{"formula": "HgCd2Se3", "sg": "Cc", "xc": "ML-HSE06", "predicted band-gap energy [eV]": 0.9}